{"compound": "Ba3Sc2Se6", "space_group": "I4/mmm", "system": "Ba migration by the interstitial mechanism, charge: 2, path: the easiest", "method": "ML-r2SCAN on a learned potential's paths", "diffusion barrier [eV]": 0.71}
{"compound": "ScCoB2Pd2", "space_group": "Fmm2, no. 42", "method": "ML-GGA-PBEsol", "electrical resistivity at 300 K [uOhm cm]": 24.9}
{"compound": "AgNa3O2", "space_group": "Ibam, no. 72", "method": "ML-r2SCAN meta-GGA", "electronic part of the relative permittivity (εel)": 3.75}
{"compound": "Pt5WMo4", "space_group": "P4/mmm", "method": "ML-r2SCAN meta-GGA", "estimated VBM–CBM gap [eV]": 0.00}